Neural-network predictions for possibly hypothetical materials (not first-principles results)

Formula  Symmetry  Method  Modulus of rigidity (G) [GPa]
Cl5Pd2Tl5  R-3m, no. 166  ML-r²SCAN  7.7
Ca2W3O8  P63mc, no. 186  ML-r²SCAN  44.1
Ir5GaAl4  P4/mmm, no. 123  ML-r²SCAN  120
Y7Al8VTe8O48  P-1, no. 2  ML-r²SCAN+U  94